These calculated values have been blurred a little, so none is exact.

When the (P$_{\mathrm{Si}}$ + Mg$_{\mathrm{Si}}$) complex in α-quartz silica (P3$_{2}$21, trigonal) is treated with approximate r2SCAN meta-GGA, the transition level above valence band (0/-1) is about 2.11 eV.
[approximate PBE0] The transition level above valence band (+2/+1) for the (V$_{\mathrm{O}}$ + N$_{\mathrm{O}}$) complex in sapphire (alumina) is 2.3 eV.
The entry for the (C$_{\mathrm{i}}$ + Sn$_{\mathrm{C}}$) complex in cubic diamond (carbon) (remark: Sn_C–C_i(+2) may not be converged; Sn_C–C_i(+1) may not be converged; at or just beyond a band edge in HSE06) records the approximate r2SCAN meta-GGA transition level above valence band (+2/+1) as about -0.46 eV.
Question: For the (Zr$_{\mathrm{Al}}$ + La$_{\mathrm{Al}}$) complex in alpha-alumina, what is the transition level above valence band (+3/+2) in approximate PBE0? Answer: about 0.3 eV.
